Surrogate-model predictions for possibly hypothetical materials (not calculations)

Calculations on the Sb (0001)–Al-terminated 211 MAX-structured Ti2AlN (0001) interface with ML-r²SCAN+rVV10 (remark: this method failed a lab check) yield a work of separation of 0.83 J/m².
Calculations on TiN(001) on YVO4(110) (zircon structure) with ML-r²SCAN+rVV10 (remark: this method failed a lab check) yield a work of separation of 1.03 J/m².
With ML-r²SCAN+rVV10, we obtain for the Ca (111)–B-terminated aluminium diboride-structured ZrB2 (0001) interface (remark: this method failed a lab check) a work of separation of 3.91 J/m².
Calculations on the Sb (0001)–Si-terminated A15-structured Mo3Si (110) interface with ML-r²SCAN+rVV10 (remark: this method failed a lab check) yield a work of separation of 1.21 J/m².